Estimates, from a fitted model

Columns: ML-estimated hardness [HV]; ML-estimated formation enthalpy [eV/atom]; ML-estimated total thermal conductivity [W m⁻¹ K⁻¹]; ML-estimated bulk modulus [GPa]; ML-estimated average volume per atom [Å³]
Zn₀.₈₉Fe₀.₁₁Cu₂GeSe₄: 300 -0.44 2.81 66 21.9
Zr2Ti3Sn3O16: 1000 -2.9 5.9 185 11.35
Fe₄In₈Ca: 420 -0.12 7.6 76 19.79
Cr₈Ta₃O₄: 1100 -1.0 8.8 199 11.88
Mn3In3IrOs: 430 -0.13 9.4 118 16.77
Al₂Ta: 740 -0.27 22.4 152 16.05
FeSiIr: 900 -0.47 5.01 226 12.69
Zr₂AlS: 460 -1.2 21.1 120 18.93
C₄Cr₃Na₂O₁₂: 588 -1.9 4.15 71 10.88
Ag₅Te₃: 46 -0.12 0.61 55 23.8
GaFe₂.₅₅Sb₀.₄₅: 480 -0.10 7.6 107 13.78
Mn2SiO5: 1100 -2.4 4.16 132 10.65
ZrRb₂Se₂S: 130 -1.6 0.92 24.0 32.0
Pb0.95Fe0.08Nb1.92Ti0.05Ir0.01O6: 460 -2.5 1.56 116 13.46
LuCrB4: 2700 -0.72 13.5 222 9.50
Rb₃Cu₂Bi₅Se₀.₀₆S₉.₉₄: 130 -0.62 0.53 37.9 26.1
Nb₀.₇Mo₀.₃: 300 -0.08 66 199 17.16
K₁.₅Tl₀.₅O: 110 -1.2 1.34 26.8 23.2
Ni₁₀ZnAl₉: 300 -0.60 72 157 12.07
Mn2Ge: 512 -0.18 7.0 82 13.61
Ca₄P₃: 340 -1.3 2.61 53 24.2
CrFeSiPt: 659 -0.37 6.0 215 12.72
PtSb₀.₅₇Bi₀.₈₁Al₀.₅₄: 440 -0.48 3.85 107 22.4
VGe2: 722 -0.17 10.2 135 14.89